Surrogate-model predictions

With ML-r2SCAN+rVV10, we obtain for TaNi2 (112) with a Ni3Sn4 (001) overlayer a work of separation of 3.1 J/m².
With ML-r2SCAN+rVV10, we obtain for nickel carbide (01-12) with a praseodymium hexaboride (111) overlayer a work of separation of 3.2 J/m².